| Crystal | Symmetry | System | Functional | Remark | Result |
|---|---|---|---|---|---|
| Bi3AsSe2 | C2/c, #15 | - | ML-r²SCAN+rVV10 | - | minimum Drude plasma frequency over polarization directions 5.4 eV |
| Ni8YSe8 | Fm-3m | - | ML-r²SCAN | - | reflectance at a wavelength of 650 nm 50 % |
| CaCu3Si2 | Imma, #74 | - | ML-r²SCAN | - | transverse speed of sound 3.4 km s⁻¹ |
| Sm3ThAs3P | Pm-3m, #221 | - | ML-r²SCAN+rVV10 | 4f levels left out | predicted energy gap including spin-orbit interaction 0.0 eV |
| LaZn4 | Cmcm, #63 | (001)-oriented surface | ML-r²SCAN | - | mean tensile surface stress (τ11 + τ22)/2 0.7 N/m |
| MgBeSn2As4 | I-4, #82 | O_As, growth conditions most conducive to defect formation | ML-r²SCAN+rVV10 with HSE06 band edges | further charges may be stable | E_f(q = 0, EF = E_VBM) 3.3 eV |
| K3Np2Mn3In3Te12 | Cm | - | ML-r²SCAN+rVV10 shifted to the HSE06 gap | - | birefringence Δn at long wavelengths 0.26 |
| lanthanum fluorosulfide (LaSF) | P6_3/mmc, #194 | - | ML-r²SCAN | - | effective mass of conduction electrons within the a–b plane 0.6 m0 |